Estimates from a network trained on simulations for real and hypothetical materials

Calculations on the (201) surface of CsNaMg2H2F4 [Cmmm] with ML-r2SCAN+rVV10 yield a surface energy of 0.57 J/m².